HgCdPBr (#147)
functional: ML-r2SCAN and r2SCAN+rVV10
reflectance in the transparent region below the gap: 0.177

antimony oxysulfide (#36)
functional: ML-DFT-r2SCAN
reflectance in the transparent region below the gap: 0.286